Machine-learning estimates, not calculations

Within ML-estimated r²SCAN+rVV10, I41/a CaMoO4(001) on R-3c LaAlO3(11-20) is found to have a work of separation of 1.01 J/m². Within ML-estimated r²SCAN+rVV10, cubic AlAs(110) covered by body-centered cubic Na(100) (remark: this method failed a lab check: work of separation) is found to have a work of separation of 0.7 J/m². Within ML-estimated r²SCAN+rVV10, Pbam Ru5Si3(100) on Fm-3m NaCl(100) (remark: this method failed a lab check: work of separation) is found to have a work of separation of 0.63 J/m². Within ML-estimated r²SCAN+rVV10, Pm-3n W(110) on I4/mmm TiGa3(112) is found to have a work of separation of 4.07 J/m². Within ML-estimated r²SCAN+rVV10, Ca(001) on ThO2(110) (fluorite structure) (remark: this method failed a lab check: a work of adhesion's change between two substrates) is found to have a work of separation of 0.83 J/m². Within ML-estimated r²SCAN+rVV10, cubic RbBr(100) covered by tetragonal Nb₄N₅(001) (remark: this method failed a lab check: work of separation) is found to have a work of separation of 0.51 J/m². Within ML-estimated r²SCAN+rVV10, Fm-3m Au(110) on Pm-3m NbIr3(110) is found to have a work of separation of 3.42 J/m². Within ML-estimated r²SCAN+rVV10, P63/mmc Ru(10-10) on R-3m RbLaSe2(10-14) (remark: this method failed a lab check: work of separation) is found to have a work of separation of 1.86 J/m². Within ML-estimated r²SCAN+rVV10, MgCu2-type YNi₂(100) covered by monoclinic Sr₂Ru₃O₁₀(101̄) is found to have a work of separation of 3.88 J/m². tetragonal AgIn₅Se₈(001) covered by tetragonal AlInP₂(100) [zincblende (110)] was studied in ML-estimated r²SCAN+rVV10, where its work of separation equals 0.35 J/m². cubic CuCl(111)A covered by rhombohedral Bi₂Te₂S(0001) was studied in ML-estimated r²SCAN+rVV10, where its work of separation equals 0.25 J/m². Within ML-estimated r²SCAN+rVV10, α-Tl(101̄1) covered by cubic SrTl(100) is found to have a work of separation of 1.12 J/m². Within ML-estimated r²SCAN+rVV10, B1 LiH(100) covered by tetragonal Pt₂Si(112) (remark: this method failed a lab check: work of separation) is found to have a work of separation of 1.22 J/m². the RhSi(001)–Rh(111) interface was studied in ML-estimated r²SCAN+rVV10 (remark: this method has passed no lab check, and failed one on pairs that react), where its work of separation equals 3.94 J/m². Within ML-estimated r²SCAN+rVV10, hexagonal BaAg₅(101̄0) covered by hexagonal PtSn(101̄0) is found to have a work of separation of 1.53 J/m². Within ML-estimated r²SCAN+rVV10, trigonal Nd₂O₂Se(0001) covered by benitoite-type BaTiSi₃O₉(0001) is found to have a work of separation of 1.54 J/m².